Predictions of a model fitted to DFT (not simulated directly)

ML-r2SCAN+D3 run on amorphous As28Si10Se39Te23 (remark: a learned potential made the glass) finished: energy of formation (E_form) = -0.06 eV/atom
ML-r2SCAN+rVV10 run on C11H12ClTaO3 in P-1 finished: me* = 10.1 m_0
ML-DFT-r2SCAN run on Hf7Ti9Tc2B13 in Cmmm finished: electrical resistivity at 300 K = 43.5 μΩ-cm
ML-r2SCAN+rVV10 run on Si–B–H glass (24 at.% Si, 25 at.% B and 51 at.% H, ρ = 2.709 g/cm³) (remark: a learned potential made the glass) finished: formation energy relative to the pure elements = 0.27 eV/atom